Estimates, from a fitted model

For each compound: ML-estimated thermal conductivity [W/(m K)]; ML-estimated elastic modulus E [GPa]; ML-estimated mean atomic volume [Å³]; ML-estimated highest zone-centre phonon frequency [cm⁻¹]
Gd3TaO7: 1.22, 195, 13.66, 843
SrS3: 1.80, 60, 22.6, 472
Gd2.97Pb0.03Fe5O12: 4.43, 182, 12.11, 729
TaRhGe: 6.6, 247, 15.29, 277
Ca4DySc3O10: 1.99, 180, 13.21, 707
BaSm2In2O7: 2.37, 168, 14.60, 662
Rb2Ni3Se4: 1.55, 28.8, 24.7, 283
Eu0.7Gd0.3O0.96: 2.18, 151, 16.28, 299